Estimates from a network trained on simulations for known or invented materials (not first-principles results)

At the ML-r2SCAN+rVV10 with HSE06 band edges level, the CuAlS2(101)/Si(110) heterojunction shows a valence band offset Ev(CuAlS2) − Ev(Si) of -0.98 eV. At the ML-r2SCAN+rVV10 with HSE06 band edges level, the Hf2N2S(0001)/MgS(100) heterojunction, coincidence cell 2 shows a valence band offset Ev(Hf2N2S) − Ev(MgS) of 0.58 eV. At the ML-r2SCAN+rVV10 with HSE06 band edges level, the SrO(100)/LaOF(101) heterojunction shows a valence band offset Ev(SrO) − Ev(LaOF) of 0.93 eV. According to ML-r2SCAN+rVV10 with HSE06 band edges, F-43m YPtSb(100) on Fm-3m KCl(100) has a valence band offset Ev(YPtSb) − Ev(KCl) of 5.54 eV. According to ML-r2SCAN+rVV10 with HSE06 band edges, the rhombohedral LaAlO3(01-12)/Bi4Ge3O12(100) heterojunction has a valence band offset Ev(LaAlO3) − Ev(Bi4Ge3O12) of 0.79 eV. According to ML-r2SCAN+rVV10 with HSE06 band edges, the AgInS2(110)/HfGeO4(001) heterojunction has a valence band offset Ev(AgInS2) − Ev(HfGeO4) of 2.92 eV. At the ML-r2SCAN+rVV10 with HSE06 band edges level, the tetragonal HfO2(100)/GaP(100) heterojunction, coincidence cell 2 shows a valence band offset Ev(HfO2) − Ev(GaP) of -3.42 eV. At the ML-r2SCAN+rVV10 with HSE06 band edges level, P63/mmc InGaO3(0001) on I-42d CdSnAs2(110) shows a valence band offset Ev(InGaO3) − Ev(CdSnAs2) of -3.00 eV. At the ML-r2SCAN+rVV10 with HSE06 band edges level, Cmc21 Rb2S3(100) on P4/nmm BaHfN2(001) shows a valence band offset Ev(Rb2S3) − Ev(BaHfN2) of -1.59 eV. At the ML-r2SCAN+rVV10 with HSE06 band edges level, the SiS2(010)/FeSe2(101) heterojunction shows a valence band offset Ev(SiS2) − Ev(FeSe2) of -1.60 eV. According to ML-r2SCAN+rVV10 with HSE06 band edges, the Cu2CdSiSe4(010)/GaAs(111)A heterojunction, coincidence cell 2 has a valence band offset Ev(Cu2CdSiSe4) − Ev(GaAs) of -0.88 eV. According to ML-r2SCAN+rVV10 with HSE06 band edges, the Ag3PO4(110)/RbO(011) heterojunction has a valence band offset Ev(Ag3PO4) − Ev(RbO) of -0.71 eV.